| compound | space group | case | theory | remark | result |
|---|---|---|---|---|---|
| ZnGa₁₂Ag₃ | #63 | - | ML-r2SCAN | - | states at Fermi level with spin-orbit coupling 0.333 per eV per atom |
| cubic NiAl(110) on a rhombohedral Ba₂BiSbO₆(0001) substrate, lattice match 3 | - | - | ML-r²SCAN+rVV10 with HSE06 band edges | this method failed a lab check | hole barrier 1.57 eV |
| Sr₃NiAl | #11 | - | ML-r2SCAN | - | interband ε2 (1 eV) 24.7 |
| film of Cu₃Au(111) on NaTaO₃(001) | - | - | ML-r²SCAN+rVV10 | this method failed a lab check | work of adhesion (at most twice the metal's surface energy) 0.75 J/m² |
| tetragonal NaMgAs(001) on cubic AlSb(110) | - | - | ML-r²SCAN+rVV10 | - | interface dipole -1.65 eV |
| Ca₃Ag₂Ga₇ | #166 | neutral Ag monovacancy (V(Ag)), Ag-rich | ML-r2SCAN | - | change of net moment 0.00 μB |
| Ta₃V₃Pd₂ | #25 | - | ML-r2SCAN | - | mean interband ε2 from 800 to 2500 nm 63.0 |
| Ba₆Mn₅O₁₃ | #83 | - | ML-r2SCAN | - | vibrational free energy (50 K) 51.9 meV/atom |
| cubic SrS(100) on tetragonal Pb₂ZrTiO₆(110) [perovskite (100)] | - | - | ML-r²SCAN+rVV10 | - | interface dipole -0.11 eV |
| SrTeO₄ | #88 | - | ML-r2SCAN | - | hole mass (in the ab plane) 7.8 m_e |
| YSc₂Mg₆ | #191 | - | ML-r2SCAN | - | transverse sound speed 3.52 km/s |
| Sr₁₂Ca₈Ce₅Th₁₅P₄₀ | #20 | substitutional La on the Sr site (La(Sr)), in the growth that favours it most | ML-r²SCAN+rVV10 with HSE06 band edges | further charges may be stable | formation energy with Fermi level at valence band top (charge +1) -0.90 eV |